crystal, symmetry, system, method, mean in-plane tensile surface stress [N/m]
Ba2Li2NiO2S2, "I4/mmm, No. 139", (001) slab, ML-r2SCAN, 0.77
La6Y2Te9S3, "P1, No. 1", (010) slab, ML-r2SCAN, 0.68
Ni3Ga intermetallic, "P63/mmc, No. 194", (10-11) slab, ML-r2SCAN, 2.07
yttrium rhodium germanide (Y2Rh2Ge), "Immm, No. 71", (001) slab, ML-r2SCAN, 1.80
Sc4Cr6In6Sn3S36, "Pnma, No. 62", (100) slab, ML-r2SCAN, 0.45
europium aluminum hydride (EuAl2H2), "P-3m1, No. 164", (0001) slab, ML-r2SCAN, 0.37
plutonium niobium boride (PuNbB4), "Pbam, No. 55", (010) slab, ML-r2SCAN, 1.02
barium aluminum silicide (BaAlSi3), "I4mm, No. 107", (100) slab, ML-r2SCAN, 1.13